Machine-learning estimates (not simulated directly)

We ran ML-HSE06 on the (0001) facet of yttrium fluoride (YF₃) (P6/mmm) (from the bulk band edges) and found that its VBM depth below vacuum is 11.03 eV. When amorphous gallium-silicon-antimony-selenium (10 at.% Ga, 7 at.% Si, 66 at.% Sb and 17 at.% Se) is calculated with an ML model of a learned potential, the mass per unit volume is 5.50 g cm⁻³. We ran ML-r2SCAN+rVV10 on TiSi (110) with a TiAl (101) overlayer (remark: this method failed a lab check) and found that its interfacial work of separation is 3.00 J/m². When the Sr₀.₅Ba₀.₅ZrO₃/PbSn₀.₇₅Zr₀.₂₅O₃ heterojunction, coherently strained to (001)-oriented NdScO₃ is calculated with an ML model of a dielectric-dependent hybrid + spin-orbit coupling (remark: this method failed a lab check), the barrier height for electrons going from Ba₀.₅Sr₀.₅ZrO₃ to PbZr₀.₂₅Sn₀.₇₅O₃ is -1.18 eV. We ran ML-r2SCAN on NiSi₂ on a CdSe (101̄0) substrate and found that its interfacial energy is 1.03 J/m². When amorphous Si8As7S85 is calculated with ML-r2SCAN+D3 (remark: a learned potential made the glass), the predicted bandgap without tail states is 2.49 eV. When In₂ZnHf₆ (P6̄2m) is calculated with ML-r2SCAN, the bulk modulus K is 114 GPa. We ran ML-r2SCAN on Pt₃Ru₄Ni₂ (201) (C2/m) and found that its surface formation energy is 2.32 J/m².